# Estimates from a network trained on simulations for possibly hypothetical materials

compound	method	remark	work of separation per unit area [J/m^2]
Au(110)/CdO(100) interface	ML-r2SCAN+rVV10	this method failed a lab check	1.24